Machine-learning estimates, not calculations

compound & functional & remark & result \\
\hline
NbP (001) [I4_1md]/HoS (100) [Fm-3m] & ML-estimated r²SCAN+rVV10 & - & separation work 2.23 J/m² \\
Ir (100) [Fm-3m]/Pb (111) [Fm-3m] & ML-estimated r²SCAN+rVV10 & - & separation work 3.4 J/m² \\
corundum-type Ga2O3 (0001)/K (110) interface & ML-estimated r²SCAN+rVV10 & this method failed a lab check: a work of adhesion's change between two substrates & ideal work of separation (W_sep) 1.38 J/m² \\
Y2C (0001) [R-3m]/PbF4 (001) [I4/mmm] & ML-estimated r²SCAN+rVV10 & this method failed a lab check: work of separation & separation work 9.39 J/m² \\
Ti4O5 (001) [I4/m]/PbS (100) [Fm-3m] & ML-estimated r²SCAN+rVV10 & this method failed a lab check: work of separation & separation work 1.17 J/m² \\
Im-3m Li(110) on Fd-3m HfW2(110) & ML-estimated r²SCAN+rVV10 & - & separation work 2.3 J/m² \\
LaCu2 (0001) [P6/mmm]/ZrSiSe (001) [P4/nmm] & ML-estimated r²SCAN+rVV10 & - & separation work 1.66 J/m² \\
PdCoO2 (01-12) [R-3m]/Li2Se (110) [Fm-3m] & ML-estimated r²SCAN+rVV10 & this method failed a lab check: work of separation & separation work 1.16 J/m² \\
Rh (111) [Fm-3m]/ZnSe (111)A [F-43m] & ML-estimated r²SCAN+rVV10 & this method failed a lab check: work of separation & separation work 1.56 J/m² \\
GaN (10-10) [P6_3mc]/SrMoO4 (001) [I4_1/a] & ML-estimated r²SCAN+rVV10 & - & separation work 0.86 J/m² \\
Pnma SrRuO3(010) on Fd-3m Co3O4(100) & ML-estimated r²SCAN+rVV10 & this method failed a lab check: work of separation & separation work 2.92 J/m² \\
Pt3Si (11-1) [C2/m]/CuAu3 (110) [Pm-3m] & ML-estimated r²SCAN+rVV10 & - & separation work 2.91 J/m² \\
Ta2N (11-2-1) [P-31m]/Cu2CdGeTe4 (110) [I-42m] & ML-estimated r²SCAN+rVV10 & this method failed a lab check: work of separation & separation work 1.89 J/m² \\
I41md NbP(001) on P63/mmc Ho(0001) & ML-estimated r²SCAN+rVV10 & - & separation work 3.7 J/m² \\
Ta5Si3 (110) [I4/mcm]/MgBe2N2 (0001) [P-3m1] & ML-estimated r²SCAN+rVV10 & this method failed a lab check: work of separation & separation work 2.37 J/m² \\
Ni3Si (110) [Pm-3m]/Pt2Si (112) [I4/mmm] & ML-estimated r²SCAN+rVV10 & - & separation work 3.69 J/m² \\
TbTe (100) [Fm-3m]/Fe3Si (100) [Fm-3m] & ML-estimated r²SCAN+rVV10 & - & separation work 2.05 J/m² \\
Mo5Si3 (101) [I4/mcm]/Mg2PN3 (100) [Cmc2_1] & ML-estimated r²SCAN+rVV10 & this method failed a lab check: work of separation & separation work 1.99 J/m² \\
Sb(0001) on Nb-ended Nb2AlC(0001) (211 MAX structure) & ML-estimated r²SCAN+rVV10 & this method has passed no lab check, and failed one on pairs that react & ideal work of separation (W_sep) 2.22 J/m² \\
Hf3AlN (001) [Cmcm]/FeSe2 (001) [Pnnm] & ML-estimated r²SCAN+rVV10 & this method failed a lab check: work of separation & separation work 2.86 J/m² \\
TaN (10-11) [P-6m2]/InF3 (01-12) [R-3c] & ML-estimated r²SCAN+rVV10 & this method failed a lab check: work of separation & separation work 3.07 J/m² \\
MoP2 (111) [Cmc2_1]/LaGa2 (10-11) [P6/mmm] & ML-estimated r²SCAN+rVV10 & - & separation work 2.23 J/m² \\
AuSn (0001) [P6_3/mmc]/BAs (111)B [F-43m] & ML-estimated r²SCAN+rVV10 & this method failed a lab check: work of separation & separation work 1.36 J/m² \\
YAg (111) [Pm-3m]/TiRe (110) [Pm-3m] & ML-estimated r²SCAN+rVV10 & - & separation work 3.17 J/m² \\